Estimated by a model fitted to DFT

Pm-3m Pd3Sn(100) on Cmcm LaRh(111) by estimated r2SCAN+rVV10 -> interfacial work of separation 3.07 J/m2
Fm-3m Cu (110)/I-42d CuInS2 (103) interface by estimated r2SCAN+rVV10 (remark: this method failed a lab check: work of separation) -> interfacial work of separation 1.9 J/m2
Pnma GeSe (001)/Pm-3m TlCl (110) interface by estimated r2SCAN+rVV10 -> interfacial work of separation 0.28 J/m2
Im-3m W (110)/P-3m1 HfS2 (0001) interface by estimated r2SCAN+rVV10 (remark: this method failed a lab check: work of separation) -> interfacial work of separation 1.45 J/m2
Fm-3m SnF3 (100)/F-43m LiAlSi (100) interface by estimated r2SCAN+rVV10 -> interfacial work of separation 2.23 J/m2
P63/mmc Re(0001) on P4/nmm BaHI(001) by estimated r2SCAN+rVV10 (remark: this method failed a lab check: work of separation) -> interfacial work of separation 0.64 J/m2
Fm-3m LaSe (100)/Pm-3m FeCo (110) interface by estimated r2SCAN+rVV10 -> interfacial work of separation 1.96 J/m2
P4/mmm TiAl(001) on I41/a SrWO4(101) by estimated r2SCAN+rVV10 (remark: this method failed a lab check: work of separation) -> interfacial work of separation 1.39 J/m2
Fm-3m Rh (100)/Fd-3m TiW (100) [bcc (100)] interface by estimated r2SCAN+rVV10 -> interfacial work of separation 5.9 J/m2
P4/nmm ZrSiSe(001) on I-43m Pd16S7(110) by estimated r2SCAN+rVV10 -> interfacial work of separation 1.2 J/m2
Cd(0001) on SiO2(0001) (quartz structure) by estimated r2SCAN+rVV10 (remark: this method failed a lab check: a work of adhesion's change between two substrates) -> interfacial work of separation 0.23 J/m2
Pnnm RuSb2 (110)/Pm-3m K3AuO (110) interface by estimated r2SCAN+rVV10 -> interfacial work of separation 0.81 J/m2
Pm-3m MgAg(100) on P63mc CdS(11-20) by estimated r2SCAN+rVV10 (remark: this method failed a lab check: work of separation) -> interfacial work of separation 1.07 J/m2
Pnma Co2Si(100) on Pm-3m YbHg(110) by estimated r2SCAN+rVV10 -> interfacial work of separation 3.07 J/m2
RuSi (110)–Ca (111) interface by estimated r2SCAN+rVV10 (remark: this method has passed no lab check, and failed one on pairs that react) -> interfacial work of separation 2.21 J/m2
P63/mmc Zr2InN (0001)/P6322 Ni3N (10-11) interface by estimated r2SCAN+rVV10 -> interfacial work of separation 4.85 J/m2
Pm-3m CsHgF3 (100)/Pnma YF3 (010) interface by estimated r2SCAN+rVV10 -> interfacial work of separation 0.52 J/m2
Pm-3m TbHg (110)/Pnma Ba3GeO (010) interface by estimated r2SCAN+rVV10 (remark: this method failed a lab check: work of separation) -> interfacial work of separation 1.15 J/m2
P-31c Ti3O (0001)/P63/mmc SrCuAs (0001) interface by estimated r2SCAN+rVV10 (remark: this method failed a lab check: work of separation) -> interfacial work of separation 1.01 J/m2
Fm-3m PbTe (100)/Pm-3m Rb3AuO (110) interface by estimated r2SCAN+rVV10 -> interfacial work of separation 0.49 J/m2
P-6m2 WC(10-11) on Pm-3m BaSnO3(100) by estimated r2SCAN+rVV10 (remark: this method failed a lab check: work of separation) -> interfacial work of separation 2.9 J/m2
Pm-3m Ti3AlC (100)/Cmcm ZrSi2 (001) interface by estimated r2SCAN+rVV10 -> interfacial work of separation 3.02 J/m2
Fd-3m LiZn(100) on Fm-3m Pt(111) by estimated r2SCAN+rVV10 -> interfacial work of separation 3.54 J/m2
I4/mmm NbGa3 (001)/P6/mmm VB2 (10-12) interface by estimated r2SCAN+rVV10 -> interfacial work of separation 3.59 J/m2
Im-3m Fe (111)/P4/nmm ThOTe (001) interface by estimated r2SCAN+rVV10 (remark: this method failed a lab check: work of separation) -> interfacial work of separation 1.14 J/m2
Pm-3n Mo3Si (110)/I41/amd CaCrO4 (101) interface by estimated r2SCAN+rVV10 (remark: this method failed a lab check: work of separation) -> interfacial work of separation 2.27 J/m2
R-3m Ca2PI (10-14)/F-43m ZrCoBi (110) interface by estimated r2SCAN+rVV10 -> interfacial work of separation 1 J/m2
P42/mnm CrO2 (110)/P3m1 CuScS2 (11-20) interface by estimated r2SCAN+rVV10 (remark: this method failed a lab check: work of separation) -> interfacial work of separation 1.6 J/m2
I4/mmm Gd2BiO2(001) on Fm-3m NbC(100) by estimated r2SCAN+rVV10 -> interfacial work of separation 2.18 J/m2
OsO2 (110)–Sn (100) interface by estimated r2SCAN+rVV10 (remark: this method has passed no lab check, and failed one on pairs that react) -> interfacial work of separation 1.79 J/m2
R-3m PdCoO2 (0001)/Pa-3 CuS2 (100) interface by estimated r2SCAN+rVV10 -> interfacial work of separation 3.15 J/m2
R-3c Ti2O3(11-20) on P-3m1 Ti2O(01-11) by estimated r2SCAN+rVV10 -> interfacial work of separation 2.63 J/m2